However they are worded, all statements below give machine-learned estimates of the named method's results, not calculations or measurements. Some random noise has been added.

Modelling interstitial manganese neighboring interstitial chlorine (Mn_{i}–Cl_{i}) in C-type yttria with ML-DFT-HSE06, one finds that the binding energy of the complex (neutral pair from neutral constituents, energy released on pairing) is 4.35 eV.
Within ML-DFT-HSE06, the binding energy for neutral pair from neutral constituents (positive means attraction) for the Mo-S pair (Mo_Al–S_As) in B3 AlAs comes to 0.5 eV.
The binding energy of the complex for neutral pair from neutral constituents (energy cost of separating the pair) for the Li–Pt complex (Li_i–Pt_Si) in zircon (ZrSiO4), according to ML-DFT-HSE06, is 4.9 eV.
The predicted binding energy of the complex (neutral defects, > 0 is attractive) for a Co–Te defect pair (Co_i–Te_O) in sinoite (disilicon dinitride oxide), using ML-DFT-HSE06, is 0.19 eV.
Note on a H-on-N substitution next to a Te-on-N substitution in wurtzite AlN: binding energy of the complex for neutral defects (positive = bound) with ML-DFT-HSE06 is 3.5 eV.
We consider Sc on Zn's site next to interstitial Nb in zinc-blende ZnS (F-43m), for which the ML-DFT-HSE06 E<sub>bind</sub> (neutral defects, positive if bound) is 1.2 eV.
At the ML-DFT-HSE06 level, the binding energy (energy released when two neutral defects form a neutral pair) for F on the Se sublattice and one Li atom adsorbed on the sheet side by side in single-layer MoSe$_{2}$ is about 1.3 eV.
The entry for silicon on the sulfur site neighboring a sodium interstitial defect in cubic ZnS records the ML-DFT-HSE06 binding energy of the complex for neutral defects (> 0 is attractive) as about 3.0 eV.
For the C–C complex (C_Ce–C_O) in fluorite CeO2, the ML-DFT-HSE06 binding energy of the complex (positive means attraction) for neutral defects is about 4.6 eV.
The ML-DFT-HSE06 number for the binding energy (positive if they attract) (between neutral defects) of the chromium–antimony complex (Cr_{i}–Sb_{S}) in 2H-MoS2 is about 0.9 eV.
In this work, the E_b (neutral pair from neutral constituents, positive = bound) for the complex formed by phosphorus at the oxygen position and fluorine in an interstitial position (P_O–F_i) in ceria (CeO2) at the ML-DFT-HSE06 level is 1.3 eV.
